Surrogate-model predictions

crystal  theory  remark  work of separation [J/m²]
R-3m PdCoO2(01-12) on Fd-3m ZnGa2O4(100)  ML-r2SCAN+rVV10  this method failed a lab check: work of separation  2.09